Machine-learning estimates (not simulated directly)

## La3Zn3Co18CuSi12 [P-6m2]
ML-DFT (r2SCAN) results
permittivity at 633 nm (ε2): 18

## LaMoAs [Pnma]
ML-DFT (r2SCAN) results
permittivity at 633 nm (ε2): 19

## ScMgPdGa [F-43m]
ML-DFT (r2SCAN) results
permittivity at 633 nm (ε2): 7

## AsGe$_3$Y$_2$ [I4$_1$/amd]
ML-DFT (r2SCAN) results
permittivity at 633 nm (ε2): 15